Surrogate-model predictions

We ran ML-predicted r2SCAN+rVV10 on the hexagonal PtSn(10-11)/hexagonal TiB2(10-12) interface and found that its interfacial work of separation is 3.35 J/m2.